Rough figures, taken from calculations and perturbed at random.

In the approximate r2SCAN+rVV10 description of Nb(110) on Ta-ended TaN(0001) (tungsten carbide structure) (remark: this method failed its lab check), the work of interfacial separation per unit area is 6.11 J/m2.
Our approximate r2SCAN+rVV10 with HSE06 band edges estimate of the CBM of BN relative to WSi2N4 for the 2D heterostructure boron nitride/WSi2N4 is 1.92 eV.
Estimated interface separation energy for Fm-3m LaTe(100) on Pm-3m Rb3AuO(110) (remark: this method failed a lab check: work of separation) (approximate r2SCAN+rVV10): 0.5 J/m2.
Here the CBM of BaZrO3 relative to AlWO4 for barium zirconate (110) on top of AlWO4(20-1) is given by approximate r2SCAN+rVV10 with HSE06 band edges as 2.19 eV.
According to approximate DFT (r2SCAN), the work of adhesion Wad for rigid separation for Ni3Cu on a zirconia substrate (remark: a learned potential made the glass) equals about 2.22 J/m2.
